Estimates from a network trained on simulations for known or invented materials (not calculations):

At the ML-r²SCAN+rVV10 level, Cs2YSb4O12F in R-3, no. 148 shows a c-axis hole effective mass of 20.5 mₑ. At the ML-DFT (r2SCAN) level, Be3B13N15 in R3m shows a c-axis hole effective mass of 3.2 mₑ. According to ML-DFT (r2SCAN), BaPd2O2 in I41/amd, no. 141 has a c-axis hole effective mass of 2.60 mₑ. According to ML-r²SCAN+rVV10, disodium pentasulfide in P212121, no. 19 has a c-axis hole effective mass of 5.7 mₑ. According to ML-r²SCAN+U, Sr2LiTiO6 in C2/c, no. 15 has a c-axis hole effective mass of 2.61 mₑ. According to ML-DFT (r2SCAN), Ba2Lu3IrO9 in Pnnm, no. 58 has a c-axis hole effective mass of 6.8 mₑ. At the ML-r²SCAN+U level, La2MgPtO6 in R-3, no. 148 shows a c-axis hole effective mass of 1.76 mₑ. According to ML-DFT (r2SCAN), Ge19S22 in Amm2, no. 38 has a c-axis hole effective mass of 2.10 mₑ. At the ML-r²SCAN+rVV10 level, Ga7S10 in R32, no. 155 shows a c-axis hole effective mass of 5.2 mₑ. According to ML-r²SCAN+U, CaNiCr2O8 in C2/m has a c-axis hole effective mass of 4.8 mₑ. According to ML-r²SCAN+rVV10, BaNd2Se4 in Pnma, no. 62 has a c-axis hole effective mass of 1.31 mₑ. According to ML-DFT (r2SCAN), BaLaAlTiO6 in Pmmm, no. 47 has a c-axis hole effective mass of 2.45 mₑ.